These calculated values have been blurred a little, so none is exact

h-BN (P63/mmc), N on B's site next to O on N's site / approximate HSE06 (remark: some electrons of N_B–O_N(-2) may be the host's own; the host may rearrange around N_B(-1)) / pairing energy (N_B[−1] + O_N[−1] → (N_B–O_N)[−2], energy released on pairing): 5.45 eV
monoclinic ordered Hf₀.₅Zr₀.₅O₂ (Pc), F_O–W_Hf, modeled as an ordered alloy / approximate HSE06 (remark: some electrons of F_O–W_Hf(-2) may be the host's own; some electrons of W_Hf(-3) may be the host's own) / pairing energy (F_O[+1] + W_Hf[−3] → (F_O–W_Hf)[−2], energy released on pairing): 1.3 eV
HfO2 (Pca21), Si on Hf's site next to a vacancy of Hf / approximate HSE06 (remark: Si_Hf–v_Hf(-4) may not be converged; v_Hf(-4) may not be converged; v_Hf can rearrange into a lower defect) / pairing energy (Fermi level at the conduction band minimum, energy released on pairing): -0.52 eV
sapphire (aluminium oxide), Ga_Al–Hᵢ / approximate HSE06 / pairing energy (Ga_Al[0] + Hᵢ[−1] → (Ga_Al–Hᵢ)[−1], energy released on pairing): 0.32 eV
wurtzite GaN (P63mc), C on Ga's site next to Mg on Ga's site / approximate HSE06 / pairing energy (neutral pair from neutral constituents, energy released on pairing): 4.24 eV
C (Fd-3m), N on C's site next to N on C's site / approximate HSE06 / pairing energy (Fermi level at the valence band maximum, energy released on pairing): -1.57 eV
hexagonal lanthanum(III) oxide, Ge_La–Hf_La / approximate HSE06 / pairing energy (Ge_La[+1] + Hf_La[+1] → (Ge_La–Hf_La)[+2], energy released on pairing): 0.5 eV
2H-WSe2 (P63/mmc), Cl on Se's site next to O on Se's site / approximate HSE06 / pairing energy (Cl_Se[0] + O_Se[0] → (Cl_Se–O_Se)[0], energy released on pairing): 0.36 eV
silicon, As_Si–Oᵢ / approximate HSE06 / pairing energy (neutral pair from neutral constituents, energy released on pairing): 0.37 eV
monoclinic zirconium oxide (P2₁/c), Mg_Zr–Ta_Zr / approximate HSE06 (remark: the host may rearrange around Mg_Zr–Ta_Zr(+2); the host may rearrange around Mg_Zr(+2)) / pairing energy (Fermi level at the host's own trapped hole's level, energy released on pairing): 0.33 eV
rhombohedral LaAlO3 (R-3c), Hf on Al's site next to a vacancy of O / approximate HSE06 / pairing energy (Hf_Al[+1] + V_O[+2] → (Hf_Al–V_O)[+3], energy released on pairing): -0.98 eV
monoclinic gallia, Cl_O–N_O / approximate HSE06 / pairing energy (Cl_O[+1] + N_O[−1] → (Cl_O–N_O)[0], energy released on pairing): 0.48 eV
zinc-blende GaAs (F-43m), Mg on Ga's site next to interstitial Li / approximate HSE06 / pairing energy (neutral pair from neutral constituents, energy released on pairing): 2.24 eV
alpha-quartz germanium oxide, V_Ge–V_O / approximate HSE06 (remark: the host may rearrange around v_Ge–v_O(0); v_Ge–v_O(0) may not be converged; v_Ge–v_O can rearrange into a lower defect; v_Ge can rearrange into a lower defect) / pairing energy (neutral pair from neutral constituents, energy released on pairing): 3.64 eV
aluminum nitride, O_N–V_N / approximate HSE06 / pairing energy (O_N[−1] + V_N[−1] → (O_N–V_N)[−2], energy released on pairing): 1.62 eV
zinc(II) selenide, Li_Zn–V_Zn / approximate HSE06 (remark: Li_Zn–v_Zn can rearrange into a lower defect) / pairing energy (neutral pair from neutral constituents, energy released on pairing): 1.44 eV